Neural-network predictions

Ba₂MgUO₆ (P2₁/c) was studied in ML-HSE06, where its sub-gap reflectivity R equals 0.10. Rb₂CO₃ (P2₁/c) was studied in ML-r²SCAN and r²SCAN+rVV10, where its sub-gap reflectivity R equals 0.044. Within ML-HSE06, BaRuO₅ (R-3c) is found to have a sub-gap reflectivity R of 0.11. Within ML-HSE06, Ge₃O₄ (Pbam) is found to have a sub-gap reflectivity R of 0.14. Ga₄SiO₈ (C2/m) was studied in ML-HSE06, where its sub-gap reflectivity R equals 0.09. ordered CaHf₀.₈₇₅Zr₀.₁₂₅Se₃ (Pnma) was studied in ML-r²SCAN, where its sub-gap reflectivity R equals 0.23. Within ML-r²SCAN and r²SCAN+rVV10, AgBiSnTe₃ (P2₁/m) is found to have a sub-gap reflectivity R of 0.44. ordered Mg₀.₅Cd₀.₅GeP₂ (I-4) was studied in ML-r²SCAN and r²SCAN+rVV10, where its sub-gap reflectivity R equals 0.26. Ba₃Mn₂GeO₉ (P-3m1) was studied in ML-r²SCAN+U and HSE06, where its sub-gap reflectivity R equals 0.18. MnScAlO₄ (R3m) was studied in ML-HSE06, where its sub-gap reflectivity R equals 0.10. ScCr₂O₇F (P2/c) was studied in ML-r²SCAN, where its sub-gap reflectivity R equals 0.11. Within ML-HSE06, apatite-type Sr₅(PO₄)₃Br is found to have a sub-gap reflectivity R of 0.063. BaGa₂F₈ (C2) was studied in ML-HSE06, where its sub-gap reflectivity R equals 0.038. Within ML-r²SCAN, Li₄TaFeTeO₉ (P4₂nm) is found to have a sub-gap reflectivity R of 0.12. BaCo₂(PSe₄)₂ (R-3) was studied in ML-HSE06, where its sub-gap reflectivity R equals 0.23. Within ML-r²SCAN and r²SCAN+rVV10, Cs₂ZnPSe₄ (I-42m) is found to have a sub-gap reflectivity R of 0.13. C₁₇H₁₁Cl₃N₂O₃ (P-1) was studied in ML-HSE06, where its sub-gap reflectivity R equals 0.07. Within ML-HSE06, RaSrMgB₆O₁₂ (R-3) is found to have a sub-gap reflectivity R of 0.058. ReO₂Cl₃ (P2₁/c) was studied in ML-r²SCAN and r²SCAN+rVV10, where its sub-gap reflectivity R equals 0.09. AgMg2AlS4 (I-42m) was studied in ML-r²SCAN and r²SCAN+rVV10, where its sub-gap reflectivity R equals 0.13. Within ML-r²SCAN, NdMg3Zn9InGeO17 (Pm) is found to have a sub-gap reflectivity R of 0.11. Within ML-r²SCAN and r²SCAN+rVV10, SrSeS₂ (P-42₁m) is found to have a sub-gap reflectivity R of 0.19. Within ML-r²SCAN+U and HSE06, Cs₃MoF₆ (Fm-3m) is found to have a sub-gap reflectivity R of 0.037. CoSb₂F₈ (P-3m1) was studied in ML-HSE06, where its sub-gap reflectivity R equals 0.056.